In place of calculations or measurements, all entries below give a machine-learned model's estimate of what the named method would yield. Some random noise has been added.

For the first-neighbour pair formed by an interstitial Mn atom and one C atom in place of a host As atom in AlAs, we find the ML-estimated HSE06 binding energy (drop in energy from two distant neutral defects to one neutral pair) to be 2.03 eV.
With the ML-estimated HSE06 functional, the binding energy (energy released when two neutral defects form a neutral pair) for the nearest-neighbour pair of the O interstitial and Bi on the O sublattice in β-Ga2O3 works out to 3.0 eV.
With ML-estimated HSE06, the neutral-pair binding energy for Ag on the Sn sublattice with F at an interstitial site as its nearest neighbour in rutile SnO2 is 0.6 eV.
If ML-estimated HSE06 is used for Sb occupying one O site as a nearest neighbour of a single Cd atom replacing La in hexagonal La2O3, the resulting binding energy (separated minus paired, all defects neutral) is 1.85 eV.
Note that the ML-estimated HSE06 defect-pair binding energy (all species neutral, positive for attraction) for the 1NN complex of Mo at a site normally held by Zn with a vacant Zn site in zinc-blende ZnSe is 2.68 eV.
The pairwise binding energy obtained with ML-estimated HSE06 for an extra W atom between lattice sites and H substituting for O side by side in hexagonal La2O3 (remark: all defects neutral) is 2.6 eV.
Entry for interstitial Li and a single Bi atom replacing O in adjacent positions in the SrTiO3 (I4/mcm) lattice: ML-estimated HSE06 pairing energy (isolated neutral defects minus neutral pair, positive if bound) = 2.1 eV.
The ML-estimated HSE06 pair binding energy (energy of the isolated neutral defects minus that of the neutral pair) for Sr at a site normally held by Zn and substitutional P on the O site in adjacent positions in the wurtzite ZnO lattice is -0.6 eV.
The entry for the nearest-neighbour pair of a single C atom replacing O and the Na_i defect in hexagonal La2O3 records the ML-estimated HSE06 pair binding energy (neutral charge states, negative if unbound) as 3.4 eV.
Within ML-estimated HSE06, the binding energy for the first-neighbour pair formed by H occupying one C site and interstitial S in 3C-SiC (remark: all defects neutral) comes to 6.7 eV.
Based on ML-estimated HSE06, the pair binding energy (energy of the isolated neutral defects minus that of the neutral pair) for the Li_i defect adjacent to one Bi atom in place of a host S atom in bulk 2H-WS2 is estimated at 0.9 eV.
We report the ML-estimated HSE06 neutral-state binding energy for one Br atom in place of a host P atom in the first coordination shell of W at an interstitial site in GaP as 0.3 eV.
The short answer is that the ML-estimated HSE06 pairing energy (isolated neutral defects minus neutral pair, positive if bound) for the Pd interstitial in the first coordination shell of the W_Sc substitutional defect in bixbyite Sc2O3 is about 1.1 eV.
Estimated neutral-pair binding energy (positive when the pair is more stable than its separate neutral parts) for the first-neighbour pair formed by the Sr-on-C substitution and a substitutional H atom in diamond (ML-estimated HSE06): about 7.69 eV.
For bixbyite Sc2O3 containing a single Au atom replacing Sc and one N atom in place of a host O atom as nearest neighbours, we find the ML-estimated HSE06 binding energy (cost of moving the two defects far apart, all species neutral) to be 1.1 eV.
The ML-estimated HSE06 data give the association energy (energy released on pairing, with all species neutral) for one Ti atom in an interstitial position adjacent to the Sb monovacancy in zinc-blende GaSb as about 2.1 eV.
